Approximate values from a learned model for possibly hypothetical materials (not calculations)

Ba3Fe2O6 (R-3) | ML-HSE06 | predicted band gap 3.9 eV